Machine-learning estimates for possibly hypothetical materials (not calculations)

## tetragonal HgBeSe₂ in I-42d, point defect Va_Se
ML-HSE results
remark: further charges may be stable
transition level ε(+/0) measured from the VBM: 0.95 eV

## Sr2CaWO6 in Fm-3m, O vacancy
ML-HSE results
remark: further charges may be stable
transition level ε(+/0) measured from the VBM: 4.04 eV

## hexagonal WS₂ in P6₃/mmc, point defect Nb_W
ML-r²SCAN+rVV10 with HSE06 band edges results
remark: further charges may be stable
transition level ε(+/0) measured from the VBM: 0.01 eV

## triclinic Ag₃NbTe₂S₂ in P-1, point defect Li_Ag
ML-r²SCAN+rVV10 with HSE06 band edges results
remark: further charges may be stable
transition level ε(+/0) measured from the VBM: 0.01 eV

## orthorhombic ZnSn₂O₅ in Cmcm, point defect Va_O
ML-r²SCAN with HSE06 band edges results
remark: further charges may be stable
transition level ε(+/0) measured from the VBM: 2.34 eV

## orthorhombic Ba₂ZnSb₂ in Ibam, point defect Zn_Sb
ML-r²SCAN+rVV10 with HSE06 band edges results
remark: further charges may be stable
transition level ε(+/0) measured from the VBM: 0.50 eV

## Ba2Sn3O8 in C2/m, Ti on Ba's site
ML-HSE results
remark: further charges may be stable
transition level ε(+/0) measured from the VBM: 3.53 eV

## orthorhombic Mg₂SiO₄ in Pnma, point defect Oᵢ
ML-HSE results
remark: further charges may be stable
transition level ε(+/0) measured from the VBM: 0.99 eV

## orthorhombic Sn₂VO₆ in Pnma, vanadium-on-Sn antisite
ML-DD-RSH-CAM results
remark: further charges may be stable
transition level ε(+/0) measured from the VBM: 0.99 eV

## monoclinic V₂O₃(SeO₃)₂ in P2₁/c, point defect N_O
ML-r²SCAN+rVV10 with HSE06 band edges results
remark: further charges may be stable
transition level ε(+/0) measured from the VBM: 1.25 eV

## cubic NaH in Fm-3m, point defect Cuᵢ
ML-HSE results
remark: further charges may be stable
transition level ε(+/0) measured from the VBM: 4.33 eV

## monoclinic Sr₄Cu₂O₇ in P2₁/c, point defect F_O
ML-HSE results
remark: further charges may be stable
transition level ε(+/0) measured from the VBM: 0.92 eV

## tetragonal KTeOF₅ in P4/nmm, point defect Ba_K
ML-PBE0 results
remark: further charges may be stable
transition level ε(+/0) measured from the VBM: 5.13 eV

## monoclinic Mg₃ZnO₄ in Cm, point defect Al_Zn
ML-r²SCAN with HSE06 band edges results
remark: further charges may be stable
transition level ε(+/0) measured from the VBM: 4.22 eV

## orthorhombic HgZnS₂ in Pmn2₁, point defect La_Hg
ML-DD-RSH-CAM results
remark: further charges may be stable
transition level ε(+/0) measured from the VBM: 1.89 eV

## orthorhombic GaAl₃N₄ in Pmn2₁, point defect Si_Al
ML-HSE results
remark: further charges may be stable
transition level ε(+/0) measured from the VBM: 4.99 eV

## Ag2CdSnSeS3 in Cm, interstitial H
ML-HSE results
remark: further charges may be stable
transition level ε(+/0) measured from the VBM: 1.11 eV

## Ga2GeS4 in Cccm, interstitial Li
ML-HSE results
remark: further charges may be stable
transition level ε(+/0) measured from the VBM: 2.45 eV

## monoclinic Ta₂CuAg₇Au₂Se₁₀ in C2/c, point defect Seᵢ
ML-r²SCAN with HSE06 band edges results
remark: further charges may be stable
transition level ε(+/0) measured from the VBM: 0.18 eV

## cubic Dy₃Au₃Bi₄ in I-43d, point defect Va_Dy
ML-HSE results
remark: further charges may be stable; 4f levels left out
transition level ε(+/0) measured from the VBM: 0.20 eV

## monoclinic ZrGe₂O₆ in C2/c, point defect Nb_Zr
ML-r²SCAN with HSE06 band edges results
remark: further charges may be stable
transition level ε(+/0) measured from the VBM: 4.13 eV

## tetragonal GaNbO₄ in I4₁/a, point defect Mn_Nb
ML-DD-RSH-CAM results
remark: further charges may be stable
transition level ε(+/0) measured from the VBM: 0.77 eV

## tetragonal Sc₂WO₆ in P4₂/mnm, point defect N_O
ML-HSE results
remark: further charges may be stable
transition level ε(+/0) measured from the VBM: 0.89 eV

## rhombohedral Sr₃TeO₆ in R-3, point defect Br_O
ML-DD-RSH-CAM results
remark: further charges may be stable
transition level ε(+/0) measured from the VBM: 5.18 eV

## orthorhombic BiPS₄ in Ibca, point defect Sm_Bi
ML-HSE results
remark: further charges may be stable; 4f levels left out
transition level ε(+/0) measured from the VBM: 0.29 eV

## orthorhombic RaHgO₂ in Pmc2₁, point defect Ra_Hg
ML-r²SCAN+rVV10 with HSE06 band edges results
remark: further charges may be stable
transition level ε(+/0) measured from the VBM: 0.71 eV

## cubic Mg₃ZnSe₄ in P-43m, point defect Zn_Se
ML-DD-RSH-CAM results
remark: further charges may be stable
transition level ε(+/0) measured from the VBM: 2.84 eV

## cubic antiperovskite Sr₃BiN, point defect La_Sr
ML-r²SCAN+rVV10 with HSE06 band edges results
remark: further charges may be stable
transition level ε(+/0) measured from the VBM: 0.92 eV

## cubic BaS in Fm-3m, point defect I_S
ML-HSE results
remark: further charges may be stable
transition level ε(+/0) measured from the VBM: 3.05 eV

## orthorhombic Y₂WO₆ in P2₁2₁2₁, point defect W_Y
ML-r²SCAN with HSE06 band edges results
remark: further charges may be stable
transition level ε(+/0) measured from the VBM: 3.89 eV

## orthorhombic ZnTa₂O₆, point defect W_Ta
ML-HSE results
remark: further charges may be stable
transition level ε(+/0) measured from the VBM: 3.68 eV

## rhombohedral Bi₂ZnZrO₆ in R3, point defect Al_Zr
ML-r²SCAN with HSE06 band edges results
remark: further charges may be stable
transition level ε(+/0) measured from the VBM: 0.75 eV